These calculated values have been blurred a little, so none is exact.

In the case of manganese in molybdenum at 800 K, the ΔG$_{seg}$ (bulk → GB) from approximate r2SCAN meta-GGA is about -0.3 eV.
We report the approximate r2SCAN meta-GGA ΔG$_{seg}$ (bulk → GB) for O in Co at 750 K as about -0.96 eV.
Q: What is the approximate r2SCAN meta-GGA ΔG$_{seg}$ (bulk → GB) for tungsten in platinum at 750 K? A: about 0.1 eV.
Next is Se in Mo at 750 K, where approximate r2SCAN meta-GGA puts the ΔG$_{seg}$ (bulk → GB) at -1.66 eV.
Our approximate r2SCAN meta-GGA estimate of the ΔG$_{seg}$ (bulk → GB) for palladium in aluminum at 650 K is -0.34 eV.
The predicted ΔG$_{seg}$ (bulk → GB) for nitrogen in tungsten at 400 K, using approximate r2SCAN meta-GGA, is -2.77 eV.
System: mercury in copper at 650 K; functional: approximate r2SCAN meta-GGA; ΔG$_{seg}$ (bulk → GB): -0.42 eV.
Our approximate r2SCAN meta-GGA estimate of the ΔG$_{seg}$ (bulk → GB) for magnesium in iridium at 850 K is about -0.22 eV.
For Al in Pd at 800 K, the approximate r2SCAN meta-GGA ΔG$_{seg}$ (bulk → GB) is about 0.0 eV.
For C in Ru at 400 K, the ΔG$_{seg}$ (bulk → GB) at the approximate r2SCAN meta-GGA level of theory is about -1.3 eV.
With the approximate r2SCAN meta-GGA functional, the ΔG$_{seg}$ (bulk → GB) for platinum in nickel at 550 K works out to -0.3 eV.
Property: ΔG$_{seg}$ (bulk → GB); system: As in Cu at 800 K; approximate r2SCAN meta-GGA value: about -0.30 eV.
Checked the approximate r2SCAN meta-GGA ΔG$_{seg}$ (bulk → GB) for As-doped hcp-Co at 650 K and got -0.18 eV.
